At the ML-r²SCAN level, GaTi₄O₃ (space group No. 156) shows a plasma energy of 2.31 eV.

According to ML-r²SCAN, a (0001)-oriented surface of Sr₃Pt₈Sn (space group No. 160) has a specific surface energy of 1.10 J/m².

According to ML-r2SCAN+rVV10, the (121) surface of Bi3SbS6 (space group Pmc21) has an ionisation energy of 5.65 eV.

At the ML model of a dielectric-dependent hybrid + spin-orbit coupling level, NaNbO3/SrZr0.5Hf0.5O3 on LaGaO3(001) (remark: this method failed a lab check) shows a CBO (SrZr₀.₅Hf₀.₅O₃ relative to NaNbO₃) of 2.42 eV.

At the ML-HSE06 + spin-orbit coupling level, Cd0.125Zn0.875O/In0.1875Al0.125Ga0.6875N on GaN(10−10) (remark: this method failed a lab check) shows a VBO (Cd₀.₁₂₅Zn₀.₈₇₅O relative to In₀.₁₈₇₅Al₀.₁₂₅Ga₀.₆₈₇₅N) of 0.04 eV.

At the ML-r²SCAN level, amorphous Mg₀.₅₆Ta₀.₄₄OxNy (N/(N+O) = 0.55) (remark: a learned potential made the glass) shows a DC dielectric constant of 18.1.

According to ML-r²SCAN, Sr₄Co₇Si₆ (space group No. 229) has a bulk modulus B0 of 74 GPa.

According to ML-r2SCAN+U, TiNiAsPO₈ (space group No. 58) has an average linear thermal expansion coefficient at 300 K of 6.3 ×10⁻⁶ K⁻¹.

According to ML-r2SCAN+rVV10, amorphous Ca₀.₃₈B₀.₃₅Si₀.₁₄Al₀.₁₃O₁.₃₈ (remark: a learned potential made the glass) has a Young's modulus (Y) of 67 GPa.

At the ML-r2SCAN+rVV10 with HSE06 band edges level, a Li_Mg center in Mg₄CdSe₅ (space group No. 156) (remark: further charges may be stable) shows a (0/1-) level relative to the valence band maximum of 0.62 eV.

According to ML-r2SCAN with hybrid band edges, amorphous Zn0.7Sc0.3O1.15 on 3C-SiC (remark: a learned potential made the glass; this method failed a lab check) has an electron barrier height of 0.81 eV.

According to ML-r2SCAN and r2SCAN+rVV10, Ho₂MnTe₄ (space group No. 227) has a low-frequency dielectric constant of 13.5.

According to ML-r²SCAN, a (110)-oriented surface of Ba₃₁YO₃₁N (space group No. 99) has an ionisation energy of 2.36 eV.

At the ML-r2SCAN+rVV10 level, Tl4CeSe4 (space group C2/m) shows a hole effective mass mh* of 1.04 m_0.

According to ML-r2SCAN+rVV10 with HSE06 band edges, monolayer Bi2Se3 on Sb(0001) (remark: this method failed a lab check) has a Schottky barrier to the conduction band of -0.72 eV.

According to ML-r2SCAN+rVV10 with HSE06 band edges, Pm-3m NiAl(111) on Fm-3m Mg2Sn(111) (remark: this method failed a lab check) has a Schottky barrier to the conduction band of 0.00 eV.